A fitted model's guesses.

NRhSe (No. 198) / ML-r2SCAN (remark: without LO-TO splitting) / highest phonon wavenumber at q = 0 (without LO–TO splitting) 904 1/cm
CaGeLi2N4O8Si5 (No. 2) / ML-r2SCAN (remark: without LO-TO splitting) / highest phonon wavenumber at q = 0 (without LO–TO splitting) 1140 1/cm
amorphous As30Ga7Se35Te28 / ML-r²SCAN+rVV10 (remark: a learned potential made the glass) / elastic modulus (E) 19 GPa
β-AlIn0.5Ga0.5O3/β-Al0.5In0.5GaO3 on β-Ga2O3(001) / an ML model of a dielectric-dependent hybrid + spin-orbit coupling (remark: this method failed a lab check) / valence-band edge of β-AlIn0.5Ga0.5O3 above that of β-Al0.5In0.5GaO3 -0.2 eV